compound	symmetry	functional	plasma frequency [eV]
tetragonal Cr-Ir compound Cr5Ir	P4/mmm, No. 123	ML-r2SCAN meta-GGA	2.90